Approximate values from a learned model for real and hypothetical materials (not calculations)

We ran ML-r²SCAN on SmCoPO (#129) and found that its least unscreened plasma energy over polarisations is 0.59 eV.
When Ag3Bi4Sn (#139) is calculated with ML-r²SCAN, the colour CIELAB (L*) is 88.3.
We ran ML-r²SCAN on PaU2O8 (#51) and found that its electron polaron binding is 260 meV.
When Cs2GeAs2 (#72) is calculated with ML-r²SCAN+rVV10, the vibrational free energy (200 K) is -22.3 meV/atom.
We ran ML-r²SCAN on CsTe2 (#122) and found that its r2SCAN gap without the coupling is 1.01 eV.
When SrNb4O11 (#87) is calculated with ML-r²SCAN, the Poisson ratio is 0.355.
When Ru3Ta20B6 (Fm-3m) is calculated with ML-r²SCAN, the mean phonon frequency is 222 cm-1.
We ran ML-r²SCAN on BiNbZn2 (P-31m) and found that its absorption of a small sphere in water (700 to 1350 nm) is 4.88 μm²/μm³.